Estimated by a model fitted to DFT

ML-predicted r2SCAN+rVV10 run on film of Fe₃Al(110) (Fm3̄m) on Ag(111) (Fm3̄m) finished: separation work = 2.71 J/m²